compound; symmetry; theory; states at Fermi level [per eV per atom]
ScZr8Mg2N10; Pc, #7; ML-DFT-r2SCAN; 0.23
Zn2Y3La6Te10; P-3m1, #164; ML-r²SCAN+rVV10; 0.50